Predictions of a model fitted to DFT for possibly hypothetical materials (not calculations).

Calculations on C7H5NO5 in P-1 with ML-DFT (r2SCAN) yield a static permittivity of 4.70.